K2PbZrTe4 [P2/m] / ML-r²SCAN+rVV10 shifted to the HSE06 gap / predicted absorption threshold measured from the band-gap energy 0.408 eV
K2Co(WO3)2 [C2/m] / ML-r²SCAN+U shifted to the HSE06 gap / predicted absorption threshold measured from the band-gap energy 0.211 eV
SrTa10O15 [Cmce] / ML-r²SCAN+U shifted to the HSE06 gap / predicted absorption threshold measured from the band-gap energy 0.159 eV
Na2CuInF7 [Pnma] / ML-r²SCAN shifted to the HSE06 gap / predicted absorption threshold measured from the band-gap energy 0.094 eV
KLa2AuO5 [P4/mbm] / ML-r²SCAN shifted to the HSE06 gap / predicted absorption threshold measured from the band-gap energy 0.412 eV
C6H16N6O6 [P21/c] / ML-r²SCAN+rVV10 shifted to the HSE06 gap / predicted absorption threshold measured from the band-gap energy 0.068 eV
Fr2CsBe6P3H6 [Cmcm] / ML-r²SCAN shifted to the HSE06 gap / predicted absorption threshold measured from the band-gap energy 0.480 eV
U2Cu3O9 [C2/c] / ML-r²SCAN+U shifted to the HSE06 gap / predicted absorption threshold measured from the band-gap energy 0.112 eV
Ni3(VO)2(PO4)4 [P-1] / ML-r²SCAN shifted to the HSE06 gap / predicted absorption threshold measured from the band-gap energy 0.065 eV
ordered Ba0.25Sr0.5Ca0.25PbCl4 [P4/mbm] / ML-r²SCAN+rVV10 shifted to the HSE06 gap / predicted absorption threshold measured from the band-gap energy 0.289 eV
Mg3HgV(PO4)2F2 [P-1] / ML-r²SCAN+U shifted to the HSE06 gap / predicted absorption threshold measured from the band-gap energy 0.886 eV
ordered K2.75Cs0.25FeO4 [I-42m] / ML-r²SCAN+U shifted to the HSE06 gap / predicted absorption threshold measured from the band-gap energy 0.039 eV